Neural-network predictions for materials that may not exist:

At the ML-DFT-r2SCAN level, a (10-11)-oriented La3InAl2 surface (space group P-3m1, trigonal) shows a work function φ of 3.09 eV.
According to ML-DFT-r2SCAN, a (100)-oriented Ti3VSb8 surface (space group P422, tetragonal) has a work function φ of 4.55 eV.
At the ML-DFT-r2SCAN level, a (102)-oriented Hf2MgBi3Pd6 surface (space group P4/mmm, tetragonal) shows a work function φ of 4.17 eV.
According to ML-r2SCAN+rVV10, a (11-21)-oriented SrPd6Si4 surface (space group P-6m2, hexagonal) has a work function φ of 4.22 eV.
According to ML-DFT-r2SCAN, a (130)-oriented NiPtAlSe2 surface (space group Cmc2_1, orthorhombic) has a work function φ of 5.08 eV.
According to ML-DFT-r2SCAN, a (111)-oriented Hf2Si surface (space group I4/mcm, tetragonal) has a work function φ of 3.80 eV.
At the ML-r2SCAN+rVV10 level, a (001)-oriented RuSnPo surface (space group P4/nmm, tetragonal) shows a work function φ of 4.20 eV.
According to ML-DFT-r2SCAN, a (001)-oriented Nb5Pd4Au6 surface (space group P4_2/n, tetragonal) has a work function φ of 4.74 eV.